Estimated by a model fitted to DFT

ML-r2SCAN+rVV10 gives tetragonal BiOI(001) with a Td-TaIrTe₄(001) overlayer (remark: this method failed a lab check: work of separation) an interface separation energy of 0.3 J m⁻².

ML-r2SCAN+rVV10 predicts that cubic CsHgF₃(100) with an olivine-type BeAl₂O₄(010) overlayer has an interface separation energy of 2.3 J m⁻².

ML-r2SCAN+rVV10 predicts that tetragonal Sn(110) with a rhombohedral PtTe(0001) overlayer has an interface separation energy of 0.7 J m⁻².

ML-r2SCAN+rVV10 predicts that I4/mmm Pa(101) on Fm-3m Co(111) has an interface separation energy of 5.1 J m⁻².